Surrogate-model predictions

[ML-r2SCAN] As2 Co1 Ti1 in P4/nmm: interband ε2 (3 eV) = 16.2
[ML-r2SCAN] B5 Ca1 Na3 O10 in P-1: predicted band gap with spin-orbit coupling = 5.28 eV